{"formula": "triclinic VMgF₆", "sg": "P1̄", "xc": "ML-r²SCAN+U", "electron band mass [m_0]": 20}
{"formula": "orthorhombic LuLiNaRbAs₂", "sg": "Ibam", "xc": "ML-r²SCAN+rVV10", "electron band mass [m_0]": 0.8}
{"formula": "KLiPtCl6", "sg": "P312", "xc": "ML-r²SCAN+rVV10", "electron band mass [m_0]": 7}
{"formula": "SrGd4V2PdO13", "sg": "P-3m1", "xc": "ML-DFT-r2SCAN", "electron band mass [m_0]": 5}
{"formula": "Na2HgSe2", "sg": "I4/mmm", "xc": "ML-r²SCAN+rVV10", "electron band mass [m_0]": 0.4}
{"formula": "LiNiP3O9", "sg": "R3", "xc": "ML-r²SCAN+U", "electron band mass [m_0]": 33}
{"formula": "monoclinic Mo₁₅H₁₈ClF₂NO", "sg": "C2", "xc": "ML-r²SCAN+rVV10", "electron band mass [m_0]": 4}
{"formula": "monoclinic PaSr₃K₂S₆", "sg": "C2/m", "xc": "ML-r²SCAN+rVV10", "electron band mass [m_0]": 2.1}
{"formula": "monoclinic C₂H₄AgN₅O₅", "sg": "Cc", "xc": "ML-r²SCAN+rVV10", "electron band mass [m_0]": 11}
{"formula": "trigonal Mn₂AlO₅H", "sg": "P3₂21", "xc": "ML-r²SCAN+U", "electron band mass [m_0]": 0.6}
{"formula": "rhombohedral Bi₂Ba₃Te₂S₄", "sg": "R3̄m", "xc": "ML-r²SCAN+rVV10", "electron band mass [m_0]": 0.26}
{"formula": "monoclinic WNiZn₂O₆", "sg": "P2₁/c", "xc": "ML-r²SCAN+U", "electron band mass [m_0]": 2.2}